Estimated by a model fitted to DFT

| crystal | method | remark | work of interfacial separation [J/m2] |
|---|---|---|---|
| 3C-Ag (111) on a cubic perovskite RbGeI$_{3}$ (110) substrate | estimated r²SCAN+rVV10 | this method failed a lab check: work of separation | 0.4 |
| Fe2P-type Pd$_{2}$Si (11$\bar{2}$1) on a tetragonal TaO$_{2}$ (100) substrate | estimated r²SCAN+rVV10 | - | 1.4 |
| hexagonal TaSi$_{2}$ (10$\bar{1}$1) on a body-centered cubic W (110) substrate | estimated r²SCAN+rVV10 | - | 4.5 |
| bcc Cs (100) on a tetragonal TiH$_{2}$ (112) substrate | estimated r²SCAN+rVV10 | - | 0.6 |